Estimated by a model fitted to DFT

ML-hybrid DFT (HSE06) run on 2H-WS2, Sn incorporated on the W sublattice neighboring Ga incorporated on the W sublattice (Sn(W)–Ga(W)) (remark: shallow levels aren't counted) finished: (−/2−) charge transition level above the VBM = 0.52 eV
ML-hybrid DFT (HSE06) run on ZnTe, Vac(Te)-mediated I(Te) diffusion, 1+ charge state finished: migration barrier = 2.05 eV
ML-predicted hybrid DFT (HSE06) run on Si, substitutional Ga neighboring substitutional Al (Ga(Si)–Al(Si)) finished: complex binding energy for Fermi energy at mid-gap (energy released on pairing) = -0.38 eV
ML-estimated hybrid DFT (HSE06) run on wurtzite GaN in P63mc, vacancy of Ga next to interstitial vanadium (V, which isn't a vacancy) finished: complex binding energy for Fermi energy at mid-gap (energy released on pairing) = 5.24 eV
ML-hybrid DFT (HSE06) run on Ge, C in an interstitial position neighboring substitutional Ba (C(i)–Ba(Ge)) finished: complex binding energy for neutral pair from neutral constituents (energy released on pairing) = 1.39 eV
ML-predicted hybrid DFT (HSE06) run on monoclinic ZrO2 in P21/c, W on Zr's site next to Y on Zr's site (remark: shallow levels aren't counted) finished: (+/0) charge transition level above the VBM = 3.16 eV
surrogate hybrid DFT (HSE06) run on tetragonal HfSiO4 in I41/amd, migration of the W interstitial, zircon-type, 1+ charge state finished: migration barrier = 0.91 eV
ML-hybrid DFT (HSE06) run on β-Ga2O3, Y incorporated on the Ga sublattice neighboring Mg incorporated on the Ga sublattice (Y(Ga)–Mg(Ga)) (remark: shallow levels aren't counted) finished: (0/−) charge transition level above the VBM = 0.85 eV
estimated hybrid DFT (HSE06) run on β-Si3N4, Zn incorporated on the Si sublattice neighboring Nb incorporated on the Si sublattice (Zn(Si)–Nb(Si)) finished: complex binding energy for (Nb(Si)-Zn(Si))³⁻ from Nb(Si)⁻ + Zn(Si)²⁻ (energy released on pairing) = -0.83 eV
surrogate hybrid DFT (HSE06) run on monoclinic HfO2 in P21/c, In incorporated on the Hf sublattice neighboring Cd incorporated on the Hf sublattice (In(Hf)–Cd(Hf)) finished: complex binding energy for Fermi level at the host's own trapped hole's level (energy released on pairing) = 0.42 eV
estimated hybrid DFT (HSE06) run on ZrSiO4 in I41/amd, As on Zr's site next to La on Zr's site finished: complex binding energy for Fermi energy at the valence band edge (energy released on pairing) = 0.38 eV
estimated hybrid DFT (HSE06) run on InP, C in an interstitial position neighboring Ga incorporated on the In sublattice (C(i)–Ga(In)) (remark: shallow levels aren't counted) finished: (0/−) charge transition level below the CBM = 0.03 eV
estimated hybrid DFT (HSE06) run on MgO, Cl incorporated on the O sublattice neighboring Al incorporated on the Mg sublattice (Cl(O)–Al(Mg)) (remark: shallow levels aren't counted) finished: (+/0) charge transition level above the VBM = 6.22 eV
estimated hybrid DFT (HSE06) run on tetragonal SnO2 in P42/mnm, migration of the S interstitial, rutile, 2- charge state finished: migration barrier = 0.41 eV
ML-hybrid DFT (HSE06) run on InGaZnO4 in P2/m, Mg on Ga's site next to P on In's site, an ordered alloy finished: complex binding energy for Fermi energy at mid-gap (energy released on pairing) = 0.82 eV
ML-hybrid DFT (HSE06) run on BeO in P63mc, Pt migration by the interstitial mechanism, wurtzite, charge +2 finished: migration barrier = 1.56 eV
estimated hybrid DFT (HSE06) run on α-quartz SiO2, Nb incorporated on the Si sublattice neighboring Mg incorporated on the Si sublattice (Nb(Si)–Mg(Si)) finished: complex binding energy for (Mg(Si)-Nb(Si))⁰ from Mg(Si)⁻ + Nb(Si)⁺ (energy released on pairing) = 1.81 eV
estimated hybrid DFT (HSE06) run on zincblende Si0.5Ge0.5, Be incorporated on the Ge sublattice neighboring Ag incorporated on the Si sublattice (Be(Ge)–Ag(Si)), modeled as an ordered alloy finished: complex binding energy for Fermi energy at mid-gap (energy released on pairing) = 0.49 eV
estimated DFT (r2SCAN) run on GaAs in F-43m, Hf migration by the interstitial mechanism, zinc-blende, charge +1 finished: migration barrier = 1.87 eV
ML-predicted hybrid DFT (HSE06) run on rutile GeO2 in P42/mnm, Cr in an interstitial position neighboring Al incorporated on the Ge sublattice (Cr(i)–Al(Ge)) finished: complex binding energy for (Al(Ge)-Cr(i))⁺ from Al(Ge)⁻ + Cr(i)²⁺ (energy released on pairing) = 1.15 eV
estimated hybrid DFT (HSE06) run on hexagonal La2O3 in P-3m1, N on O's site next to W on La's site (remark: shallow levels aren't counted) finished: (−/2−) charge transition level above the VBM = 4.6 eV
estimated DFT (r2SCAN) run on Pt, Vac(Pt)-mediated Ga(Pt) diffusion finished: migration barrier = 1.2 eV
ML-hybrid DFT (HSE06) run on 4H-SiC in P63mc, Pt incorporated on the Si sublattice neighboring P incorporated on the C sublattice (Pt(Si)–P(C)) finished: complex binding energy for (P(C)-Pt(Si))²⁻ from P(C)⁺ + Pt(Si)³⁻ (energy released on pairing) = 2.02 eV
ML-hybrid DFT (HSE06) run on cuprite Cu2O, Li in an interstitial position neighboring H in an interstitial position (Li(i)–H(i)) finished: complex binding energy for (H(i)-Li(i))⁺ from H(i)⁰ + Li(i)⁺ (energy released on pairing) = 0.17 eV